Rough figures, taken from calculations and perturbed at random

[approximate hybrid DFT (HSE06)] zincblende indium monophosphide, Mg dopant on an In site paired with a Mg dopant on an In site (Mg(In)–Mg(In)) (remark: the host may rearrange around Mg_In–Mg_In(0)): binding energy (positive if they attract) (Mg_In(-1) + Mg_In(-1) + 2 h⁺ → Mg_In–Mg_In(0)) = -0.36 eV
[approximate hybrid DFT (HSE06)] Si2N2O in Cmc21, Al on Si's site next to B on Si's site: binding energy (positive if they attract) (Al_Si(-1) + B_Si(-1) → Al_Si–B_Si(-2)) = -0.62 eV
[approximate hybrid DFT (HSE06)] cubic yttrium(III) oxide in Ia-3, F dopant on an O site paired with a F dopant on an O site (F(O)–F(O)): binding energy (positive if they attract) (F_O(+1) + F_O(+1) → F_O–F_O(+2)) = -0.25 eV
[approximate hybrid DFT (HSE06)] diamond-cubic elemental silicon, Zn(i) diffusion, q=0: migration barrier (in all three dimensions) = 0.82 eV
[approximate hybrid DFT (HSE06)] β-gallia in C2/m, Mg dopant on a Ga site paired with a C dopant on an O site (Mg(Ga)–C(O)) (remark: the host may rearrange around C_O–Mg_Ga(+3)): binding energy (positive if they attract) (C_O(+4) + Mg_Ga(-1) → C_O–Mg_Ga(+3)) = 1.19 eV
[approximate hybrid DFT (HSE06)] monoclinic zirconium oxide, N dopant on an O site paired with a Ga dopant on a Zr site (N(O)–Ga(Zr)): binding energy (positive if they attract) (between neutral defects) = 2.38 eV
[approximate hybrid DFT (HSE06)] α-Al2O3 in R-3c, Zn on Al's site next to a vacancy of O: transition level above valence band (+1/0) = 4.03 eV
[approximate hybrid DFT (HSE06)] monoclinic hafnium dioxide, interstitial Li atom paired with a La dopant on a Hf site (Li(i)–La(Hf)) (remark: some electrons of La_Hf–Li_i(-1) may be the host's own): binding energy (positive if they attract) (La_Hf(-1) + Li_i(0) → La_Hf–Li_i(-1)) = 0.62 eV
[approximate hybrid DFT (HSE06)] bixbyite indium sesquioxide, interstitial F atom paired with a Mg dopant on an In site (F(i)–Mg(In)) (remark: Mg_In–F_i can rearrange into a lower defect): transition level above valence band (-1/-2) = 1.94 eV
[approximate hybrid DFT (HSE06)] MgO (magnesium monoxide) in Fm-3m, Ti dopant on a Mg site paired with an Al dopant on a Mg site (Ti(Mg)–Al(Mg)): transition level above valence band (+2/+1) = 5.26 eV
[approximate hybrid DFT (HSE06)] InGaZnO4 in P2/m, N on O's site next to W on In's site, an ordered alloy (remark: N_O–W_In(+5) is lower with its parts further apart; the host may rearrange around N_O–W_In(+5); N_O–W_In(+5) may not be converged): transition level above valence band (+5/+2) = -0.05 eV
[approximate hybrid DFT (HSE06)] zinc-blende GaAs in F-43m, B on Ga's site next to Cu on Ga's site: transition level below conduction band (0/-1) = 1.34 eV
[approximate hybrid DFT (HSE06)] hexagonal germanium oxide, vacant O site paired with a P dopant on a Ge site (Va(O)–P(Ge)) (remark: P_Ge–v_O(+3) has rearranged away from the named sites; P_Ge–v_O(+3) may not be converged): binding energy (positive if they attract) (Fermi level at the host's own trapped hole's level) = -0.86 eV
[approximate hybrid DFT (HSE06)] 4H-carborundum, vacant C site paired with a P dopant on a C site (Va(C)–P(C)): binding energy (positive if they attract) (P_C(+1) + v_C(-2) → P_C–v_C(-1)) = 2.15 eV
[approximate hybrid DFT (HSE06)] hexagonal gallium mononitride, interstitial F atom paired with a Ca dopant on a Ga site (F(i)–Ca(Ga)) (remark: Ca_Ga–F_i(0) can rearrange into a lower defect; Ca_Ga–F_i can rearrange into a lower defect): transition level below conduction band (0/-1) = 2.38 eV
[approximate hybrid DFT (HSE06)] alpha-quartz SiO2 in P3221, Mg on Si's site next to Zr on Si's site (remark: Mg_Si–Zr_Si(0) has rearranged away from the named sites; the host may rearrange around Mg_Si–Zr_Si(0)): transition level above valence band (0/-2) = 3.81 eV
[approximate hybrid DFT (HSE06)] diamond-cubic carbon, Al(i) diffusion, q=+3: migration barrier (in all three dimensions) = 1.85 eV
[approximate hybrid DFT (HSE06)] 2H-WS2 in P63/mmc, Cl on S's site next to Mo on W's site: binding energy (positive if they attract) (between neutral defects) = 0.9 eV
[approximate hybrid DFT (HSE06)] diamond-cubic germanium, C at a substitutional site paired with C at a substitutional site (C(Ge)–C(Ge)): binding energy (positive if they attract) (C_Ge(0) + C_Ge(0) + 3 e⁻ → C_Ge–C_Ge(-3)) = -0.84 eV
[approximate hybrid DFT (HSE06)] zincblende boron nitride, Ca(i) diffusion, q=+2 (remark: In r2SCAN a form with the displaced host atom further from the guest, or the host further rearranged, lies up to 0.3 eV below the lowest compact form): migration barrier (in all three dimensions) = 1.83 eV
[approximate DFT (r2SCAN)] orthorhombic yttrium(III) fluoride, Ni(i) diffusion, q=0: migration barrier (along [0 1 0]) = 1.09 eV
[approximate hybrid DFT (HSE06)] w-aluminium nitride, interstitial H atom paired with a Ca dopant on an Al site (H(i)–Ca(Al)): binding energy (positive if they attract) (Ca_Al(-1) + H_i(+1) → Ca_Al–H_i(0)) = 1.46 eV
[approximate hybrid DFT (HSE06)] bixbyite scandium(III) oxide, N dopant on an O site paired with an Al dopant on a Sc site (N(O)–Al(Sc)): binding energy (positive if they attract) (Al_Sc(0) + N_O(-1) → Al_Sc–N_O(-1)) = -0.2 eV
[approximate hybrid DFT (HSE06)] zincite (zinc monoxide), Sn dopant on a Zn site paired with a Cu dopant on a Zn site (Sn(Zn)–Cu(Zn)): transition level above valence band (+2/+1) = 1.46 eV